| Formula | Space group | Method | Spectral reflectance R(λ) at 550 nm [%] |
|---|---|---|---|
| IrMnPd2 | C2 | ML-r2SCAN | 64.1 |
| GaMg8Sn2 | Immm | ML-r2SCAN | 73.9 |
| Mg4Y | P4/mmm | ML-r2SCAN | 68.2 |
| BaGe3In4Sr2 | P-6m2 | ML-r2SCAN | 53.6 |
| Y2PaAgRh | C2/c | ML-r2SCAN | 52.8 |
| HfNbSn | P4/nmm | ML-r2SCAN | 51.9 |
| AlPdZr4 | P4/mcc | ML-r2SCAN | 56.8 |
| Ba2PPd4Sb3 | P-4m2 | ML-r2SCAN | 42.1 |
| Sr2Y3Hf8U6Co4Mo | P4mm | ML-r2SCAN | 54.4 |
| Ge3Ni2Pt4Y3 | Fm-3m | ML-r2SCAN | 48.3 |
| Ag3InY9 | Immm | ML-r2SCAN | 53.4 |
| Au4Ca3La2 | P21/c | ML-r2SCAN | 63.8 |